ML-r2SCAN+rVV10 gives I4/mmm TiAl3(101) on P-3m1 CaCd2P2(0001) (remark: this method failed a lab check) a W_sep of 1.71 J/m2.
ML-r²SCAN gives Rh3Cd (I-42m) a predicted energy gap of 0.00 eV.
ML-r2SCAN+rVV10 gives orthorhombic Ba4Ca4Mg3HgTe12 (No. 63) (remark: without LO-TO splitting) a highest-frequency Γ mode without LO–TO splitting of 289 cm-1.
ML-HSE06 gives Ba10Sr5Te3Se4S8 (Cmmm) a predicted energy gap of 2.54 eV.
ML-r²SCAN predicts that monoclinic Sr24ZrSi2O33 (No. 3) has a m_h* of 7.5 m0.
ML-r²SCAN gives largely disordered Sr3Ir on amorphous Al2O3 (remark: a learned potential made the glass; this method failed a lab check) an effective work function (EWF) of 3.15 eV.
ML-r²SCAN predicts that trigonal CaCoF4 (No. 162) has a bulk elastic modulus of 88 GPa.
ML-r²SCAN gives orthorhombic Bi24O33(PO4)2 (No. 16) a heat of formation of -1.41 eV atom⁻¹.
ML-r²SCAN gives the (100) surface of orthorhombic FeGaCo (No. 47) an E_ads(F) from r2SCAN of -0.82 eV.
ML-r2SCAN+rVV10 predicts that a P4/mmm MnPt(001)/P-3m1 HfSe2(0001) junction (remark: this method failed a lab check) has a W_sep of 1.12 J/m2.
ML-r2SCAN+rVV10 gives orthorhombic CsTbMo2O8 (No. 49) a m_h* of 4.0 m0.
ML-r2SCAN+rVV10 with HSE06 band edges gives F-43m GaAs(110) with a F-43m CdSe(100) overlayer a band offset VBM(CdSe) − VBM(GaAs) of -0.73 eV.
ML-r²SCAN predicts that the (0001) surface of rhombohedral Na4CdAs2 (No. 166) has an ionization potential (IP) of 3.29 eV.
ML-HSE06 with spin-orbit coupling where it matters, averaged at 300 K, over all directions predicts that LiCuSnTe2 (Pnma) has an average effective mass of holes with the HSE06 hybrid functional of 0.52 m0.
ML-r2SCAN with HSE06 band edges gives K-site Sm in tetragonal K2Na4Be2O5 (No. 136) (remark: further charges may be stable; 4f levels left out) a transition level ε(+1/0) measured from the VBM of 4.02 eV.
ML-r2SCAN+rVV10 gives orthorhombic Mo5GaC2 (No. 71) a shear elastic modulus of 120 GPa.
ML-r²SCAN predicts that the ZrO2–Zr3Tc interface (remark: a learned potential made the glass) has an unrelaxed W_ad of 3.91 J/m2.
ML-r2SCAN+rVV10 gives trigonal Y2MgSiN4 (No. 152) a bulk elastic modulus of 156 GPa.
ML-r2SCAN+rVV10 predicts that the (313) surface of tetragonal Ga2CuTaTe4 (No. 111) (from the bulk band edges) has an ionization potential (IP) of 4.80 eV.
ML-PBEsol gives the (201) surface of orthorhombic FeIr3Zn2 (No. 65) a γ_surf of 2.35 J/m2.
ML-r²SCAN gives a neutral Sr vacancy defect in tetragonal SrTi2SnO6 (No. 107) (at the Sr-rich extreme) a ΔE_f of 6.58 eV.
ML-HSE06 + spin-orbit coupling gives In0.75Al0.25P/InAs0.125P0.875 on In0.27Ga0.73As(001) (remark: this method failed a lab check) a band offset VBM(In0.75Al0.25P) − VBM(InAs0.125P0.875) of -0.29 eV.
ML-r2SCAN with HSE06 band edges predicts that F on O's site in Y2W3O12 (Pba2) (remark: further charges may be stable) has a transition level ε(+1/0) measured from the VBM of 4.35 eV.
ML-r²SCAN predicts that orthorhombic Li14Hf3Br2N8 (No. 65) has a shear elastic modulus of 53 GPa.
ML-r2SCAN+rVV10 gives Pm-3m FeCo(110) on P63/mcm Hf5Si3(10-10) (remark: this method failed a lab check) a W_sep of 4.41 J/m2.
ML-r²SCAN predicts that crystalline ReNb on amorphous HfO2 (remark: a learned potential made the glass) has an unrelaxed W_ad of 3.18 J/m2.
ML-HSE06 + spin-orbit coupling predicts that In0.75Ga0.25As/In0.75Al0.25As0.75Sb0.25 on InP(001) (remark: this method failed a lab check) has a band offset VBM(In0.75Ga0.25As) − VBM(In0.75Al0.25As0.75Sb0.25) of -0.23 eV.
ML-r2SCAN+rVV10 with HSE06 band edges predicts that rhombohedral oxyfluoride-structured YOF(0001) covered by Cu3Au(111) has a Schottky barrier to the conduction band of 3.47 eV.
ML-r2SCAN+rVV10 predicts that the (101) surface of monoclinic Sr2SiTe2Se2 (No. 11) has an ionization potential (IP) of 4.77 eV.
ML-r²SCAN predicts that the ZrO2–crystalline Cr3WN4 interface, with 4.5 O/nm² at the interface (remark: a learned potential made the glass; this method failed a lab check) has an effective work function (EWF) of 4.80 eV.
ML-r2SCAN+rVV10 predicts that the (100) surface of CrAsS4 (C2/m) has a γ_surf of 0.19 J/m2.
ML-r²SCAN gives ScSeF (P21/m) (at 300 K) a lattice thermal conductivity κ_pure of isotopically pure material of 4.9 W m⁻¹ K⁻¹.